Estimates, from a fitted model

For each compound: ML-estimated Debye temperature [kelvin]; ML-estimated average volume per atom [Å³]; ML-estimated shear modulus G [GPa]; ML-estimated bulk modulus B [GPa]
KCuHfTe3 (space group Pnma): 159, 29, 16.0, 29.9
Cr0.24Rh0.76: 471, 13.5, 135, 231
GaAsH12C3: 249, 10.7, 5.2, 9.2
Li0.65Cu1.35ZnSnS4: 309, 20, 26.3, 63
CaPdSi3: 383, 17.7, 40.8, 98
HfSb: 254, 23, 55, 103
BaFe2As0.95P1.05: 346, 19.2, 49.9, 76
LaSn4 (space group Cmcm): 200, 28, 24.0, 53
Se0.96Re0.04: 148, 27, 9.6, 15.4
LaCu0.4S0.3Te1.7: 220, 29, 27.2, 56
Sc2Ni2Se5: 270, 19.5, 33.1, 67
Rb2As3Ir3: 192, 24, 26.2, 53
BaGe2.4Ga0.6: 260, 26, 26.9, 44.7
YCrSb3: 227, 24, 32.2, 79
Ge0.8Si0.2Br3: 118, 34, 5.1, 9.6
CeBe4P12: 526, 16.4, 58, 77
Li4AuF7: 358, 10.6, 26.0, 46.7
Ga3Co5: 401, 12.0, 67, 168
SiPdF: 314, 14.4, 37.9, 99
PrNi3(OH)6F3: 461, 9.4, 38.4, 76
ScInPd2: 269, 17.2, 42.3, 123
Ti4InS8: 315, 19.8, 28.0, 50
Y11Pd4Bi9 (space group Cmmm): 213, 27, 33.7, 68
W4.3Mo0.7Sn2Al (space group I4/mcm): 326, 16.6, 99, 211